Learned estimates of DFT results for materials that may not exist:

We ran ML-r2SCAN+rVV10 on single-layer WSi2N4 in contact with Ag(100) and found that its unrelaxed work of separation is 0.43 J/m². We ran ML-r2SCAN on HoO3Sr (110) (space group Pm-3m) and found that its work function is 5.34 eV. When tin hopping between interstitial positions in Ca4Cu5Sn3 (space group Cm) (path: the easiest) is calculated with ML-r2SCAN on a learned potential's paths, the migration barrier is 0.53 eV. When a Se_i center in MgNiSe2 (space group I-42d) is calculated with ML-DD-RSH-CAM (remark: further charges may be stable), the transition level above valence band (+1/0) is 0.71 eV.